Surrogate-model predictions

Within surrogate r2SCAN+rVV10, ThNi<sub>2</sub>(10-11) deposited on TiN(100) is found to have a work of separation of 1.9 J/m². Within surrogate r2SCAN+rVV10, BaZrN<sub>2</sub>(001) deposited on cubic C(110) is found to have a work of separation of 1 J/m². Within surrogate r2SCAN+rVV10, TbHg(100) deposited on Ga(001) is found to have a work of separation of 2.4 J/m². Within surrogate r2SCAN+rVV10, ZnAl<sub>2</sub>O<sub>4</sub>(100) deposited on InS(100) is found to have a work of separation of 0.9 J/m². Pm-3m NdCd(100) on Cmcm La3TaO7(001) was studied in surrogate r2SCAN+rVV10 (remark: this method failed a lab check: work of separation), where its work of separation equals 1.7 J/m². Within surrogate r2SCAN+rVV10, TaO<sub>2</sub>(100) deposited on PrPt<sub>2</sub>(111) is found to have a work of separation of 2.4 J/m². SrSn(001) deposited on SrZnO<sub>2</sub>(101) was studied in surrogate r2SCAN+rVV10 (remark: this method failed a lab check: work of separation), where its work of separation equals 1.1 J/m². Pa-3 MgTe2(100) on I41/a CaWO4(112) was studied in surrogate r2SCAN+rVV10, where its work of separation equals 0.7 J/m². I4/m Zr5Te4(110) on P4/mmm FePt(100) was studied in surrogate r2SCAN+rVV10, where its work of separation equals 2.3 J/m². Within surrogate r2SCAN+rVV10, TaRu(101) deposited on BaAgP(10-10) (remark: this method failed a lab check: work of separation) is found to have a work of separation of 1.8 J/m². LaCuOSe(100) deposited on CaBr<sub>2</sub>(010) was studied in surrogate r2SCAN+rVV10, where its work of separation equals 0.4 J/m². Within surrogate r2SCAN+rVV10, Co<sub>2</sub>FeSi(110) deposited on ZnF<sub>2</sub>(110) (remark: this method failed a lab check: work of separation) is found to have a work of separation of 0.8 J/m². P6/mmm MgB2(10-11) on P-6m2 WC(10-10) was studied in surrogate r2SCAN+rVV10, where its work of separation equals 3.5 J/m². Within surrogate r2SCAN+rVV10, I41/amd Sn(100) on Cmce CoGe2(201) is found to have a work of separation of 1.4 J/m². ScSi(010) deposited on RbNdSe<sub>2</sub>(10-11) was studied in surrogate r2SCAN+rVV10 (remark: this method failed a lab check: work of separation), where its work of separation equals 0.7 J/m². I41/a ZrGeO4(112) on Fm-3m Li2Te(110) was studied in surrogate r2SCAN+rVV10, where its work of separation equals 1 J/m². Within surrogate r2SCAN+rVV10, PtGe<sub>2</sub>(110) deposited on Ba<sub>2</sub>ZnO<sub>3</sub>(001) (remark: this method failed a lab check: work of separation) is found to have a work of separation of 1.1 J/m². Fddd Sc2Se3(001) on P-43m Cu3VS4(110) was studied in surrogate r2SCAN+rVV10, where its work of separation equals 0.9 J/m². Within surrogate r2SCAN+rVV10, ZrTe(10-11) deposited on NaCl(100) (remark: this method failed a lab check: work of separation) is found to have a work of separation of 0.4 J/m². Within surrogate r2SCAN+rVV10, A15 W(100) deposited on Re(0001) is found to have a work of separation of 5.9 J/m². Within surrogate r2SCAN+rVV10, YAg(111) deposited on YCu<sub>5</sub>(0001) is found to have a work of separation of 3.1 J/m². Within surrogate r2SCAN+rVV10, ZrPtGe(001) deposited on Cu(100) is found to have a work of separation of 3.3 J/m². LiNbO<sub>2</sub>(0001) deposited on Ba<sub>3</sub>Nb<sub>2</sub>O<sub>8</sub>(0001) was studied in surrogate r2SCAN+rVV10, where its work of separation equals 1.5 J/m². Within surrogate r2SCAN+rVV10, the Bi(0001)/γ-LiAlO2-type LiAlO<sub>2</sub>(100) interface (remark: this method failed a lab check: a work of adhesion's change between two substrates) is found to have a work of separation of 0.3 J/m². Hf(10-11) deposited on FePt(100) was studied in surrogate r2SCAN+rVV10, where its work of separation equals 5.1 J/m². Within surrogate r2SCAN+rVV10, Nb(100) deposited on ScSb(100) is found to have a work of separation of 2.3 J/m². the Li(110)/wolframite-type InTaO<sub>4</sub>(−111) interface was studied in surrogate r2SCAN+rVV10 (remark: this method failed a lab check: a work of adhesion's change between two substrates), where its work of separation equals 2.5 J/m². Within surrogate r2SCAN+rVV10, Nb<sub>3</sub>Te(111) deposited on Cd<sub>2</sub>GeAs<sub>4</sub>(100) (remark: this method failed a lab check: work of separation) is found to have a work of separation of 2.8 J/m². RuP<sub>2</sub>(101) deposited on Pb<sub>2</sub>ZrTiO<sub>6</sub>(110) [perovskite (100)] was studied in surrogate r2SCAN+rVV10, where its work of separation equals 1.6 J/m². HoRh(111) deposited on Ru(0001) was studied in surrogate r2SCAN+rVV10, where its work of separation equals 3.8 J/m². Within surrogate r2SCAN+rVV10, Cr(110) on CeO2(111) (fluorite structure) (remark: this method failed a lab check: a work of adhesion's change between two substrates) is found to have a work of separation of 2.8 J/m². Sb<sub>2</sub>Te<sub>3</sub>(0001) deposited on Tm<sub>2</sub>O<sub>2</sub>S(0001) was studied in surrogate r2SCAN+rVV10, where its work of separation equals 0.3 J/m².